Neural-network predictions (not calculations):

ML-DFT-r2SCAN run on Zr4C3Br2 in P-3m1 finished: electrical resistivity at 300 K = 54 μΩ cm
ML-DFT-r2SCAN run on Lu1 O19 Ta7 in P-6c2, no. 188 finished: electron band mass = 3.0 m_e
ML-DFT-r2SCAN run on amorphous Ga61Ge23Al16 oxide (remark: a learned potential made the glass) finished: static dielectric constant = 10.2
ML-r²SCAN+rVV10 run on amorphous Si₂₂.₇Al₇.₄La₅.₃O₆₄.₅ (remark: a learned potential made the glass) finished: formation energy per atom (E_form) = -3.14 eV/atom
ML-RPBE run on Cr2 Ru1 (110) in Fd-3m, no. 227 finished: energy of adsorption of OOH (GGA-RPBE) = 2.16 eV
ML-r²SCAN with HSE06's shift run on amorphous Si–Na–O–N (38.1 at.% Si, 4.2 at.% Na, 16.1 at.% O and 41.5 at.% N) (remark: a learned potential made the glass; this method failed a lab check) finished: estimated Tauc band gap = 4.79 eV
ML-DFT-r2SCAN run on Fe5 Si2 Ta2 in P3m1, no. 156 finished: formation energy from the elements = -0.25 eV/atom
ML-DFT-r2SCAN run on Ta3Ru on amorphous HfSiO4 with 7 O/nm² between them (remark: a learned potential made the glass) finished: work of adhesion W_ad for rigid separation = 1.70 J m-2
ML-r²SCAN with HSE06 band edges run on Be1 P4 Si2 Zn1 in I-4, no. 82, Mg-for-Si substitution (MgSi), at the chemical potential limit most favorable to the defect (remark: further charges may be stable) finished: formation energy with the Fermi level at midgap = 1.64 eV
ML-RPBE run on Al8 Ca1 Fe4 (0001) in P-3m1, no. 164 finished: RPBE adsorption energy of H = -0.53 eV
ML-r²SCAN with HSE06's shift run on amorphous InAsS (atomic ratio In:As:S = 35:38:27) (remark: a learned potential made the glass; this method failed a lab check) finished: estimated Tauc band gap = 0.82 eV
ML-DFT-r2SCAN run on Ba6 Os3 Ru2 Sr4 Zn5 (02-21) in R-3, no. 148 finished: vacuum work function = 2.35 eV
ML-r²SCAN with HSE06 band edges run on Mo2 Ru1 Se4 in P-1, no. 2, I-for-Se substitution (ISe) (remark: further charges may be stable) finished: (+1/0) charge transition level above the VBM = 0.91 eV
ML-HSE06+SOC run on ZnS0.0625Te0.9375/Zn0.4375Cd0.5625Te on CdTe(110) (remark: this method failed a lab check) finished: conduction band step from the first layer to the second layer = 0.00 eV
ML-r²SCAN+D4 run on Sn4Sb2H2PdN4O7 in C2/c, (11-1) surface finished: VBM depth below vacuum = 5.16 eV
ML-DFT-r2SCAN run on amorphous Ti₂₀.₆W₆.₆Y₃.₂Si₁.₃O₆₈.₄ (remark: a learned potential made the glass) finished: static dielectric constant = 21.6